Values estimated by a neural network for materials that may not exist (not first-principles results)

[ML-HSE06 + spin-orbit coupling] Hg0.375Cd0.125Mg0.5Te/Hg0.375Cd0.625S0.25Te0.75 on InSb(110) (remark: this method failed a lab check): valence band offset of the first layer with respect to the second layer = -0.2 eV
[ML-HSE06 + spin-orbit coupling] AlAsP (P fraction 0.0625)/Ge heterostructure grown on GaP(001) (remark: this method failed a lab check): valence band offset of the first layer with respect to the second layer = -1.3 eV
[ML-HSE06 + spin-orbit coupling] InGaAs (In fraction 0.5)/InAlP (In fraction 0.8125) heterostructure grown on GaAs(001) (remark: this method failed a lab check): valence band offset of the first layer with respect to the second layer = 0.6 eV
[ML-HSE06 + spin-orbit coupling] Al0.125Ga0.875N/ZnO on GaN(10−10) (remark: this method failed a lab check): valence band offset of the first layer with respect to the second layer = -0.1 eV
[ML-HSE06 + spin-orbit coupling] ZnO/AlGaN (Al fraction 0.0625) heterostructure grown on GaN(0001) (remark: this method failed a lab check): valence band offset of the first layer with respect to the second layer = 0.1 eV
[ML-HSE06 + spin-orbit coupling] Hg0.125Zn0.875Se/Hg0.4375Zn0.5625S on InP(001) (remark: this method failed a lab check): valence band offset of the first layer with respect to the second layer = 0.2 eV
[ML-HSE06 + spin-orbit coupling] GaAs/AlGaAs (Al fraction 0.25) heterostructure grown on GaAs0.4375P0.5625(001) (remark: this method failed a lab check): valence band offset of the first layer with respect to the second layer = 0.2 eV
[ML-HSE06 + spin-orbit coupling] MgS/Al0.25Ga0.75As0.8125Sb0.1875 heterostructure grown on GaAs(001) (remark: this method failed a lab check): valence band offset of the first layer with respect to the second layer = -2.5 eV
[ML-HSE06 + spin-orbit coupling] AlGaAs (Al fraction 0.75)/SiGe (Ge fraction 0.875) heterostructure grown on Ge(110) (remark: this method failed a lab check): valence band offset of the first layer with respect to the second layer = -1.0 eV
[ML-HSE06 + spin-orbit coupling] InGaAs (In fraction 0.5)/GaAsSb (Sb fraction 0.6875) heterostructure grown on InP(001) (remark: this method failed a lab check): valence band offset of the first layer with respect to the second layer = -0.6 eV
[ML-HSE06 + spin-orbit coupling] In0.125Al0.6875Ga0.1875N/AlGaN (Al fraction 0.0625) heterostructure grown on Al0.1875Ga0.8125N(0001) (remark: this method failed a lab check): valence band offset of the first layer with respect to the second layer = -0.3 eV
[ML-HSE06 + spin-orbit coupling] InGaAs (In fraction 0.875)/AlAsSb (Sb fraction 0.5) heterostructure grown on In0.875Al0.125As(001) (remark: this method failed a lab check): valence band offset of the first layer with respect to the second layer = 0.0 eV
[ML-HSE06 + spin-orbit coupling] In0.25Ga0.75As0.25P0.75/AlP heterostructure grown on GaAs0.125P0.875(001) (remark: this method failed a lab check): valence band offset of the first layer with respect to the second layer = 0.9 eV
[ML-HSE06 + spin-orbit coupling] InGaP (In fraction 0.5625)/InGaP (In fraction 0.375) heterostructure grown on InAs(001) (remark: this method failed a lab check): valence band offset of the first layer with respect to the second layer = -0.1 eV
[ML-HSE06 + spin-orbit coupling] ZnCdSe (Zn fraction 0.4375)/AlGaAs (Al fraction 0.125) heterostructure grown on Zn0.1875Mg0.8125S(001) (remark: this method failed a lab check): valence band offset of the first layer with respect to the second layer = -0.7 eV
[ML-HSE06 + spin-orbit coupling] HgMgSe (Hg fraction 0.125)/HgMgSe (Hg fraction 0.25) heterostructure grown on Hg0.25Mg0.75Se(001) (remark: this method failed a lab check): valence band offset of the first layer with respect to the second layer = -0.2 eV